Estimated by a model fitted to DFT

At the ML-estimated HSE level, F on the O site paired with a Ni interstitial defect (F_O–Ni_i) in beta-gallium oxide [C2/m] (remark: shallow levels aren't counted) shows a (3+/2+) triple donor level above the valence band of 2.03 eV.

According to ML-HSE, Ag on the Si site paired with a Li interstitial defect (Ag_Si–Li_i) in beta-silicon nitride (remark: shallow levels aren't counted) has a (1-/2-) double acceptor level above the valence band of 2.2 eV.

According to ML-predicted HSE, As on the O site paired with a H interstitial defect (As_O–H_i) in baddeleyite (zirconia) (remark: shallow levels aren't counted) has a (4+/2+) transition level above the valence band of 1.9 eV.

At the ML-predicted HSE level, P on O's site next to Sn on Mg's site in MgO [Fm-3m] (remark: shallow levels aren't counted) shows a (2+/1+) double donor level above the valence band of 1.47 eV.

At the estimated HSE level, Na on the Y site paired with an O vacancy (NaY–VO) in bixbyite yttrium oxide (remark: shallow levels aren't counted) shows a (1-/2-) double acceptor level above the valence band of 5.04 eV.

According to ML-HSE, Cu on Hf's site next to Na on Hf's site in monoclinic HfO2 [P21/c] (remark: shallow levels aren't counted) has a (1+/0) donor level above the valence band of 0.51 eV.

At the ML-predicted HSE level, a F interstitial defect paired with a Mn interstitial defect (F_i–Mn_i) in IGZO (InGaZnO4) [P2/m] (ordered alloy) (remark: shallow levels aren't counted) shows a (3+/2+) triple donor level above the valence band of 0.58 eV.

At the ML-estimated HSE level, Fe on the Ti site paired with a Li interstitial defect (Fe_Ti–Li_i) in anatase titanium dioxide (remark: shallow levels aren't counted) shows a (1+/0) donor level above the valence band of 1.38 eV.

According to ML-predicted HSE, a substitutional K impurity paired with a C interstitial defect (K_Si–C_i) in silicon (Si) (remark: shallow levels aren't counted) has a (1+/0) donor level above the valence band of 0.53 eV.

According to estimated HSE, Fe on Al's site next to S on O's site in α-Al2O3 [R-3c] (remark: shallow levels aren't counted) has a (1-/2-) double acceptor level above the valence band of 7.41 eV.

At the ML-HSE level, Li on Hf's site next to a vacancy of Hf in HfZrO4 [Pc] (an ordered alloy) (remark: shallow levels aren't counted) shows a (4-/5-) transition level above the valence band of 2.27 eV.

According to ML-estimated HSE, a Li interstitial defect paired with a Li interstitial defect (Li_i–Li_i) in germanium (Ge) (remark: shallow levels aren't counted) has a (2+/0) transition level above the valence band of 0.63 eV.

According to surrogate HSE, a Be interstitial defect paired with a F interstitial defect (Be_i–F_i) in sinoite (disilicon dinitride oxide) (remark: shallow levels aren't counted) has a (1+/1-) transition level above the valence band of 4.4 eV.

According to estimated HSE, Sc on the Mo site paired with a F interstitial defect (Sc_Mo–F_i) in molybdenite (molybdenum disulfide) [P63/mmc] (remark: shallow levels aren't counted) has a (1-/2-) double acceptor level above the valence band of 0.36 eV.

According to ML-predicted HSE, P on the Si site paired with Re on the Hf site (PSi–ReHf) in zircon-type hafnium silicate (remark: shallow levels aren't counted) has a (4-/6-) transition level above the valence band of 7.09 eV.

According to ML-HSE, a Be interstitial defect paired with a H interstitial defect (Be_i–H_i) in alpha-quartz silica [P3221] (remark: shallow levels aren't counted) has a (1+/1-) transition level above the valence band of 6.79 eV.